The following values are all machine-learning estimates of the named functional's results, rather than calculations or measurements. Some random noise has been added.

In the ML-HSE06 hybrid DFT description of H at the P position complexed with Hf at the In position in ZB indium monophosphide, the pair binding energy (neutral defects, positive = bound) is 1.1 eV.
When Ga on Ge's site next to Si on Ge's site in diamond-cubic Ge (Fd-3m) is treated with ML-HSE06 hybrid DFT, the E_bind (neutral defects, positive if bound) is about 0.4 eV.
Result for a Cd substitutional on Si complexed with a Be substitutional on Si in zinc-blende Si₀.₅Ge₀.₅ (an ordered alloy), ML-HSE06 hybrid DFT level, binding energy for neutral defects (isolated defects minus complex): about 0.92 eV.
Note that the ML-HSE06 hybrid DFT binding energy of the complex (energy cost of separating the pair) for neutral defects for the complex formed by Al substituting for Ge and Ni substituting for Ge (Al_Ge–Ni_Ge) in zinc-blende Si0.5Ge0.5 (an ordered alloy) is 0.3 eV.
The interface segregation energy (referenced to the dopant inside the semiconductor, negative if the best interface site attracts it) obtained with ML-r2SCAN meta-GGA for an interstitial N atom at the interface of a-Hf0.7Ga0.3O1.85 on SiGe3(001) (remark: an idealized interface; a learned potential made the glass) is -1.8 eV.
Going by ML-HSE06 hybrid DFT, the interstitial-to-cluster binding energy for a dopant-vacancy complex of composition P2V in diamond cubic Si (Fd-3m) after capturing one Au atom in an interstitial position (remark: all defects neutral) should be 5.5 eV.
Within the ML-HSE06 hybrid DFT approximation, the pairing energy for neutral defects (> 0 is attractive) for Sc on Ge's site next to interstitial Ru in rutile GeO2 (P42/mnm) takes the value 3.3 eV.
The ML-r2SCAN meta-GGA value of the work of separation after relaxation for Cu(111) in contact with TiSi-terminated Ti5Si3(10-11) across an interface containing 7.4e14 H atoms per square centimetre (remark: not checked against measurements) is 2.1 J m-2.
The table lists the ML-r2SCAN meta-GGA solute segregation energy (energy with the dopant at its preferred interface site less that with it in the semiconductor) for an extra vanadium atom between lattice sites sitting between the BaGe6 film and the Si(001) surface (remark: an idealized interface) as -1.5 eV.
For reference, the ML-HSE06 hybrid DFT binding energy for neutral pair from neutral constituents (positive means attraction) for the Ru<sub>i</sub>–Ga<sub>B</sub> pair in h-BN is 1.2 eV.
ML-HSE06 hybrid DFT | rhenium substituting for gallium complexed with carbon at an interstitial site (Re_{Ga}–Cᵢ) in gallium(III) antimonide (GaSb) | E_bind for neutral pair from neutral constituents (energy released on pairing) | about 2.68 eV
What does ML-r²SCAN+rVV10 give for the relaxed work of separation of Sn(100) on VC(001) with Cl at a dose of 5.2e14 cm^-2 between them (remark: this method has passed no lab check, and failed one on pairs that react)? 0.65 J m-2.
Property: solute segregation energy (energy with the dopant at its preferred interface site less that with it in the semiconductor); system: Pt (fcc) on Si(001) with one S atom in place of a host Si atom at the interface (remark: an idealized interface); ML-r2SCAN meta-GGA value: -2.2 eV.
Based on ML-HSE06 hybrid DFT, the association energy (positive = bound) for neutral defects for the Bi_O-Na_Zn complex in ZnO is estimated at 1.27 eV.
The ML-HSE06 hybrid DFT result for the binding energy (positive if they attract) (between neutral defects) of Na on Ge's site next to interstitial Ni in zinc-blende SiGe (F-43m, an ordered alloy) is 2.0 eV.
